Surrogate-model predictions

Crystal  Functional  Remark  Result
Pm-3m Fe4N(110) on Pm-3m PdCu3(110)  estimated r²SCAN+rVV10  -  separation work 4.61 J/m²
Zr2InN(0001) (P63/mmc)/PtCoO2(0001) (R-3m) interface  estimated r²SCAN+rVV10  -  separation work 7.17 J/m²
I4/mcm CuAl2(211) on I4/mcm Ta2B(101)  estimated r²SCAN+rVV10  -  separation work 4.21 J/m²
Ir4Si5(001) (P21/m)/iron diphosphide (101) (Pnnm) interface  estimated r²SCAN+rVV10  this method failed a lab check: work of separation  separation work 2.93 J/m²
iridium(001) bonded to potassium tantalate (110) (cubic perovskite structure)  estimated r²SCAN+rVV10  this method failed a lab check: a work of adhesion's change between two substrates  ideal work of separation (W_sep) 1.35 J/m²
cadmium(0001) (P63/mmc)/magnesium orthosilicate (100) (Pnma) interface  estimated r²SCAN+rVV10  this method failed a lab check: work of separation  separation work 0.63 J/m²
YGe3(010) (Cmcm)/osmium(10-10) (P63/mmc) interface  estimated r²SCAN+rVV10  -  separation work 4.48 J/m²
Fddd TiGe2(111) on R3m ZrCl2(0001)  estimated r²SCAN+rVV10  this method failed a lab check: work of separation  separation work 0.27 J/m²
magnesium(10-10) (P63/mmc)/TmTl(111) (Pm-3m) interface  estimated r²SCAN+rVV10  -  separation work 1.6 J/m²
copper dialuminide (101) (I4/mcm)/bismuth(0001) (R-3m) interface  estimated r²SCAN+rVV10  -  separation work 0.79 J/m²
Cmcm NiB(010) on Pm-3m HoTl(100)  estimated r²SCAN+rVV10  -  separation work 3.15 J/m²
iridium(111) bonded to sodium chloride (110) (rock salt structure)  estimated r²SCAN+rVV10  this method failed a lab check: a work of adhesion's change between two substrates  ideal work of separation (W_sep) 0.61 J/m²